Surrogate-model predictions

Calculations on fcc Co(100) on a CsCl-type PrCd(110) substrate with ML-estimated r²SCAN+rVV10 yield a work of separation of 3.07 J/m2.
Calculations on Fm-3m PaN(111) on P63/mmc Mg(10-11) with ML-estimated r²SCAN+rVV10 yield a work of separation of 2.12 J/m2.
Calculations on tetragonal PaAs2(001) on an α-BaCu2S2(100) substrate with ML-estimated r²SCAN+rVV10 (remark: this method failed a lab check: work of separation) yield a work of separation of 1.55 J/m2.
Calculations on Cmcm SrSn(001) on I4/mcm Nb5Si3(100) with ML-estimated r²SCAN+rVV10 yield a work of separation of 1.94 J/m2.